Crystal & Symmetry & Functional & Spectral reflectance R(λ) at 550 nm [%] \\
\hline
Sr8Ag16SnSb3Au12 & P-4m2 & ML-DFT (r2SCAN) & 58.1 \\